Compound, Symmetry, System, Theory, Remark, Result
WZnGe, F-43m, -, ML-DFT-HSE06, -, estimated band gap 0.00 eV
Rb4SiAg2Po2H12Rh2, Cm, rubidium vacancy, ML-r2SCAN with HSE06 band edges, further charges may be stable, (0/1−) charge transition level above the VBM 0.44 eV
Sr8Zn7SnO16, C2/m, (11-2) surface, ML-DFT-r2SCAN, -, E_vac − E_VBM 3.44 eV
CaO, Fm-3m, cobalt incorporated on the calcium sublattice, ML-r2SCAN with HSE06 band edges, further charges may be stable, (0/1−) charge transition level above the VBM 3.77 eV
"InxGa1−xAs (x = 0.875)/Al0.4375Ga0.5625As0.9375Sb0.0625 heterostructure, pseudomorphic on GaSb(001)", -, -, ML-HSE06 + spin-orbit coupling, this method failed a lab check, VBO (first layer − the second layer) -0.13 eV
a-ZrO2 with a Ga3Os metal gate, -, -, ML-DFT-r2SCAN, a learned potential made the glass; this method failed a lab check, effective work function 3.88 eV
Cs2LaBi4O12Cl, R-3, -, ML-DFT-HSE06, -, estimated band gap 2.47 eV
Pm-3n V3Ge(100) on Pnma SrCO3(100), -, -, ML-r2SCAN+rVV10, this method failed a lab check, work of separation per unit area 1.10 J m⁻²
LaZn4 on BAs(001), -, -, ML-DFT-r2SCAN, -, interface energy E_int 0.01 J m⁻²
amorphous titanium tellurium tantalum oxide (Ti0.43Te0.35Ta0.22O2.11), -, -, ML-DFT-r2SCAN, a learned potential made the glass, formation energy E_f -2.32 eV per atom
Mg3Rh2O6, Pbam, (010) surface, ML-DFT-r2SCAN, -, E_vac − E_VBM 4.17 eV
Fe3Tb4N5, C222, (111) surface, ML-DFT-r2SCAN, -, γ_surf 1.55 J m⁻²
Fe on O-terminated diamond(001), -, -, ML-DFT-r2SCAN, -, interface energy E_int 0.29 J m⁻²
"BiScO3/KTaxNb1−xO3 (x = 0.5) heterostructure, pseudomorphic on KNbO3(001)", -, -, an ML model of a dielectric-dependent hybrid + spin-orbit coupling, this method failed a lab check, CBO (second layer − the first layer) -0.98 eV
AgCuCdSiSe4, I-4, "Al on Si's site, in the growth that favours it most", ML-r2SCAN with HSE06 band edges, further charges may be stable, formation energy with the Fermi level at midgap 0.39 eV
Sc5C2, P2_1/m, -, ML-DFT-r2SCAN, -, estimated band gap 0.00 eV
MgAl2SiN4, I-42m, Ni on Mg's site, ML-DFT-HSE06, further charges may be stable, (1+/0) charge transition level above the VBM 1.13 eV
Ge3Bi5Cu2Se10, Pnnm, -, ML-r2SCAN+rVV10, -, formation energy per atom -0.27 eV per atom
amorphous niobium tantalum sodium oxide (Nb0.54Ta0.25Na0.21O2.08), -, -, ML-r2SCAN+rVV10, a learned potential made the glass, tensile modulus 65 GPa
Cr3NiB2, Fmm2, -, ML-DFT-r2SCAN, -, formation energy per atom -0.22 eV per atom
CaSnTeS6, P-31c, "(0001) surface, from the bulk band edges", ML-DFT-HSE06, -, E_vac − E_VBM 7.02 eV
"Fe-B-Nb-Mo amorphous alloy (21 at.% B, 8 at.% Nb and 8 at.% Mo, balance Fe)", -, -, ML-DFT-r2SCAN, a learned potential made the glass, density ρ 7.71 g/cm^3
ZrSi2/ZnO(0001), -, -, ML-DFT-r2SCAN, -, interface energy E_int -3.00 J m⁻²
amorphous Si74Mg17Al9 oxide, -, -, ML-DFT-r2SCAN, a learned potential made the glass, low-frequency dielectric constant 4.99
amorphous lead zirconium silicon oxide (Pb0.64Zr0.31Si0.05O1.36), -, -, ML-r2SCAN+rVV10, a learned potential made the glass, density ρ 7.10 g/cm^3
ZnAs2, P4_32_12, sulfur incorporated on the arsenic sublattice, ML-DFT-HSE06, further charges may be stable, (0/1−) charge transition level above the VBM 1.41 eV
KNa4Li7Y3As7, I222, "Li/Na site exchange, charge: 0", ML-DFT-r2SCAN, -, E_f (close antisite pair) 0.24 eV
Nb6Mo5Pd, Immm, -, ML-DFT-r2SCAN, -, estimated band gap 0.00 eV
Rb4CdU3O12, Im-3m, -, ML-DFT-HSE06, -, estimated band gap 3.82 eV
Mg(0001) on top of KBr(110) (rock salt structure), -, -, ML-r2SCAN+rVV10, this method failed a lab check, interface separation energy 0.26 J m⁻²
La(111) on top of Li2O(111) (antifluorite structure), -, -, ML-r2SCAN+rVV10 with HSE06 band edges, -, electron injection barrier 3.46 eV
Sr2MnRuO6, I222, (101) surface, ML-DFT-r2SCAN, -, γ_surf 1.24 J m⁻²